Estimates for ideal, clean interfaces

According to ML-estimated r2SCAN+rVV10, a Li(111)/Mg2Sn(111) stack (remark: this method failed a lab check: work of separation) has a work of separation of 1.33 J/m².
At the ML-estimated r2SCAN+rVV10 level, a Ca3SnO(110)/cubic ZnS(110) stack shows a work of separation of 0.88 J/m².
According to ML-estimated r2SCAN+rVV10, P-6m2 MoP(10-11) on Fd-3m HfW2(110) has a work of separation of 4.79 J/m².
According to ML-estimated r2SCAN+rVV10, a Zr5Te4(110)/La2BiO2(103) stack has a work of separation of 0.99 J/m².